Estimated by a model fitted to DFT

- polar orthorhombic HfO2 [Pca21], lutetium substituting for hafnium paired with tungsten on the hafnium site: estimated HSE06 binding energy evaluated at mid-gap 0.42 eV